Estimated by a model fitted to DFT

compound & space group & case & functional & remark & result \\
\hline
monoclinic HfO2 & P21/c & Al on Hf's site next to Na on Hf's site & estimated HSE06 & - & association energy (> 0 is attractive) for Al_Hf⁻ + Na_Hf⁰ ⇌ (Al_Hf-Na_Hf)⁻ 1.35 eV \\
θ-Al₂O₃ & C2/m, #12 & Nb–Si complex (Nb_Al–Si_Al) & ML-estimated HSE06 & shallow levels aren't counted & E_CBM - E(3+/2+) 3.83 eV \\
2H-WSe₂ & - & O–Ti complex (O_Se–Ti_W) & ML-HSE06 & - & association energy (> 0 is attractive) for O_Se⁰ + Ti_W⁰ ⇌ (O_Se-Ti_W)⁰ 0.4 eV \\
α-quartz SiO₂ & - & C–Y complex (C_O–Y_Si) & ML-predicted HSE06 & - & association energy (> 0 is attractive) for n-type limit, EF = Ec -1.16 eV \\
4H-SiC & P63mc & C on Si's site next to Pd on Si's site & ML-predicted HSE06 & - & association energy (> 0 is attractive) for C_Si⁰ + Pd_Si⁻ ⇌ (C_Si-Pd_Si)⁻ 0.3 eV \\
monoclinic ZrO2 & P21/c & S on O's site next to W on Zr's site & surrogate HSE06 & shallow levels aren't counted & E(4+/2+) - E_VBM 1.5 eV \\
wurtzite GaN & P63mc & Sn on Ga's site next to Te on N's site & ML-estimated HSE06 & - & association energy (> 0 is attractive) for n-type limit, EF = Ec -0.72 eV \\
β-Ga₂O₃ & C2/m, #12 & Zr–Cl complex (Zr_Ga–Clᵢ) & estimated HSE06 & - & association energy (> 0 is attractive) for Zr_Ga⁺ + Clᵢ⁻ ⇌ (Zr_Ga-Clᵢ)⁰ 0.98 eV \\
AlN & P6₃mc, #186 & Bᵢ diffusion, wurtzite, 1+ charge state & ML-predicted r2SCAN & - & migration barrier 1.28 eV \\